Estimates, from a fitted model

The reference value for the ML-estimated high-frequency permittivity of CaAgPO4 is 3.17.